crystal	space group	case	theory	remark	result
rhombohedral Li₄CaAs₂(0001) slab	R3̄m, no. 166	-	ML-r²SCAN+rVV10	-	ionization potential 3.22 eV
trigonal NiCl₂(101̄0) slab	P3̄m1, no. 164	from the bulk band edges	ML-hybrid DFT (HSE06)	-	ionization potential 8.58 eV
AgSbO3	Pmma	(001) surface	ML-DFT (r2SCAN)	-	ionization potential 5.60 eV
CrNb11N6	P4/ncc	-	ML-DFT (r2SCAN)	-	modulus of rigidity 127 GPa
amorphous SiO₂/HfO₂ with a mixed-oxide dipole layer (75% Tl, 25% Rb)	-	-	ML-DFT (r2SCAN)	a learned potential made the glass; this method failed a lab check; the HfO2 is largely crystalline	threshold voltage shift -1.406 V
monoclinic Zn₂GeSb₂Se₇S₃	P2₁/c, no. 14	-	ML-hybrid DFT (HSE06)	-	electronic part of the relative permittivity (εel) 7.29
hexagonal SRh₂₈Te₄	P6₃/m, no. 176	-	ML-DFT (r2SCAN)	-	modulus of rigidity 79 GPa
CoSn2 on AlGaN2(0001)	-	-	ML-r²SCAN with HSE06 band edges	this method failed a lab check	Schottky barrier to the conduction band 1.32 eV
tetragonal La₂Fe₂NiAs₄Pd	P4/nmm, no. 129	-	ML-r²SCAN, quasi-harmonic to first order	-	mean linear thermal expansion coefficient at room temperature from r2SCAN 13.9 ×10⁻⁶ K⁻¹
orthorhombic TlTe₂(131) slab	Cmcm, no. 63	-	ML-r²SCAN+rVV10	-	specific surface energy 0.32 J m⁻²
rhombohedral MgTcO₃(011̄2) slab	R3c, no. 161	-	ML-DFT (r2SCAN)	-	r²SCAN adsorption energy of C 3.36 eV
amorphous SiO₂/HfO₂ with a mixed-oxide dipole layer (75% Te, 25% Ta)	-	-	ML-DFT (r2SCAN)	a learned potential made the glass; this method failed a lab check; the HfO2 is largely crystalline	threshold voltage shift -0.823 V
Ti₂SiC MAX phase(101̄0) slab	-	-	ML-RPBE	-	RPBE adsorption energy of H 0.03 eV
cubic Mg₂Cd₂OF₆	Fd3̄m, no. 227	-	ML-hybrid DFT (HSE06)	-	predicted band gap 4.13 eV
tetragonal CuTi₂Te₄	I4/m, no. 87	-	ML-HSE06+D3	-	predicted band gap 0.03 eV
SrCaF4	P4/mmm	-	ML-DFT (r2SCAN)	-	heat of formation -3.92 eV atom⁻¹
Cd(0001)/1L MoSe₂ junction	-	-	ML-r²SCAN+rVV10 with HSE06 band edges	this method failed a lab check	Schottky barrier to the conduction band 0.38 eV
crystalline TaZrC₂ on an Al₂O₃ substrate, with 4.5 O/nm² at the interface	-	-	ML-DFT (r2SCAN)	a learned potential made the glass; this method failed a lab check	WF_eff 3.79 eV
tetragonal Y₅IrSe₄	I4/mmm, no. 139	-	ML-DFT (r2SCAN)	-	predicted band gap 0.00 eV
Pd₂Ge/Si(110) interface	-	-	ML-r²SCAN with HSE06 band edges	this method failed a lab check	Schottky barrier to the conduction band 0.58 eV
tetragonal Bi₂CdO₄	P4₂/mbc, no. 135	Bi_Cd defect, in the growth that favours it most	ML-r²SCAN with HSE06 band edges	further charges may be stable	E_form (EF at midgap) 0.11 eV
a-Al₂O₃–HfO₂–ZrO₂–SiO₂ (55 mol% Al₂O₃, 20.2 mol% HfO₂, 14 mol% ZrO₂, 10.9 mol% SiO₂)	-	-	ML-r²SCAN+rVV10	a learned potential made the glass	dens. 4.40 g cm⁻³
monoclinic Mg₃SeS₂(100) slab	Cc, no. 9	-	ML-DFT (r2SCAN)	-	specific surface energy 0.64 J m⁻²
CaLi2SnS4	P3221	Sb on Sn's site	ML-r²SCAN with HSE06 band edges	further charges may be stable	(0/-1) defect level above the top of the valence band 2.16 eV
orthorhombic Ac₃LaY₂Br₂O₈	Amm2, no. 38	-	ML-DFT (r2SCAN)	without LO-TO splitting	maximum zone-center phonon frequency (no LO-TO splitting) 566 cm⁻¹
tetragonal RaSc₂ZnSe₅	I4/mcm, no. 140	temperature: 300	ML-DFT (r2SCAN)	-	r2SCAN-BTE orientationally averaged lattice thermal conductivity at room temperature in the isotopically pure limit 1.19 W/m·K
TiGa3 on O-terminated diamond(001)	-	-	ML-r²SCAN with HSE06 band edges	this method failed a lab check	Schottky barrier to the conduction band 2.97 eV
W₅₈Fe₂₆Zr₁₆ amorphous alloy (at.%)	-	-	ML-DFT (r2SCAN)	a learned potential made the glass	formation energy 0.33 eV atom⁻¹
Y15C19	P4/mnc	-	ML-DFT (r2SCAN)	-	incompressibility 116 GPa
VRuO5	Cm	-	ML-r²SCAN+U+rVV10 and HSE06	-	static dielectric constant κ 34.3
orthorhombic Mg₁₀Cd₄SnTe₃S₁₆	Imm2, no. 44	-	ML-r²SCAN+rVV10	-	static dielectric constant κ 12.0
monoclinic Mg₂IrGe(301̄) slab	P2₁/m, no. 11	-	ML-DFT (r2SCAN)	-	work function φ 3.88 eV